Sc7Fe3 intermetallic (No. 38)
functional: ML-r²SCAN
net moment: 0.110 μB per atom

lithium protactinium tantalum oxide Li2PaTaO6 (No. 14)
functional: ML-HSEsol
net moment: 0.000 μB per atom